Estimated by a model fitted to DFT

Formula & Theory & Remark & W$_{sep}$ [J/m2] \\
\hline
Im-3m K(100) on P6/mmm YB2(10-11) & ML-r2SCAN+rVV10 & - & 0.68 \\
film of hexagonal MoTe$_{2}$(0001) on Sr$_{2}$Ge(001) & ML-r2SCAN+rVV10 & - & 0.65 \\
film of LiI(110) on LaSeF(0001) & ML-r2SCAN+rVV10 & - & 0.55 \\
film of ZrRu(100) on NiSb(10-10) & ML-r2SCAN+rVV10 & - & 3.01 \\
film of YB$_{2}$(11-20) on Li$_{2}$S(110) & ML-r2SCAN+rVV10 & this method failed a lab check: work of separation & 1.37 \\
film of CoSn$_{2}$(110) on Na$_{3}$OCl(100) & ML-r2SCAN+rVV10 & this method failed a lab check: work of separation & 1.22 \\
film of V$_{3}$Si(110) on Ru(10-10) & ML-r2SCAN+rVV10 & - & 5.74 \\
film of Ti$_{5}$Te$_{4}$(110) on Pd(111) & ML-r2SCAN+rVV10 & - & 2.6 \\